Properties predicted by machine learning (not simulated directly).

| Formula | Theory | Remark | Formation energy per atom (ΔE_f) [eV atom⁻¹] |
|---|---|---|---|
| a-Mg23.4Si20.7O38N17.9 | ML-r²SCAN | a learned potential made the glass | -2.3 |
| amorphous Y$_{2}$O$_{3}$/Al$_{2}$O$_{3}$-doped SiO$_{2}$ (5.5 mol% Y$_{2}$O$_{3}$ and 4.4 mol% Al$_{2}$O$_{3}$) | ML-r²SCAN | a learned potential made the glass | -3.0 |
| a-Si34.7Sc1.8O46.4N17.1 | ML-r²SCAN | a learned potential made the glass | -2.3 |
| amorphous As54Y46 oxynitride with 30% N | ML-r²SCAN | a learned potential made the glass | -2.3 |
| a-Ge34.3Al3.4O39.9N22.4 | ML-r²SCAN | a learned potential made the glass | -1.6 |
| a-Al20.6Si19.1O42.8N17.5 | ML-r²SCAN | a learned potential made the glass | -2.4 |
| amorphous germanium-antimony-tellurium-selenium (23 at.% Ge, 17 at.% Sb, 49 at.% Te and 11 at.% Se) | ML-r²SCAN+D3 | a learned potential made the glass | 0.0 |
| amorphous S45Ge12Sb43 | ML-r²SCAN+D3 | a learned potential made the glass | -0.1 |
| amorphous silicon-arsenic-tellurium-sulfur (11 at.% Si, 5 at.% As, 57 at.% Te and 27 at.% S) | ML-r²SCAN+D3 | a learned potential made the glass | -0.1 |
| amorphous silicon-antimony-tellurium-selenium (11 at.% Si, 34 at.% Sb, 21 at.% Te and 34 at.% Se) | ML-r²SCAN+D3 | a learned potential made the glass | -0.1 |
| amorphous As98Ta2 oxynitride with 37% N | ML-r²SCAN | a learned potential made the glass | -1.2 |
| amorphous germanium-tellurium-selenium (47 at.% Ge, 25 at.% Te and 28 at.% Se) | ML-r²SCAN+D3 | a learned potential made the glass | 0.0 |
| amorphous arsenic-antimony-selenium (6 at.% As, 6 at.% Sb and 88 at.% Se) | ML-r²SCAN+D3 | a learned potential made the glass | 0.1 |
| amorphous gallium-germanium-tellurium (13 at.% Ga, 7 at.% Ge and 80 at.% Te) | ML-r²SCAN+D3 | a learned potential made the glass | 0.0 |
| amorphous gallium-germanium-tellurium (14 at.% Ga, 12 at.% Ge and 74 at.% Te) | ML-r²SCAN+D3 | a learned potential made the glass | 0.0 |
| a-Mg18.9Si16Sr7.1O58 | ML-r²SCAN | a learned potential made the glass | -3.0 |
| a-Sr16.7Si9.7Ta6.6Al5.8O61.2 | ML-r²SCAN | a learned potential made the glass | -3.2 |
| a-Si28.6Al7.7La2.3O39.2N22.1 | ML-r²SCAN | a learned potential made the glass | -2.3 |
| amorphous Al76As24 oxide | ML-r²SCAN | a learned potential made the glass | -2.8 |
| amorphous Si46La29Ta22Al3 oxide | ML-r²SCAN | a learned potential made the glass | -3.2 |
| a-Al19.6La16.1Si3.5O60.7 | ML-r²SCAN | a learned potential made the glass | -3.4 |
| amorphous Mg63Al23Si14 oxide | ML-r²SCAN | a learned potential made the glass | -2.9 |
| a-Si16.8Y13.2Al4.8La1.8O63.4 | ML-r²SCAN | a learned potential made the glass | -3.3 |
| a-Si22.3Al9.7Ta4O53.8N10.2 | ML-r²SCAN | a learned potential made the glass | -2.6 |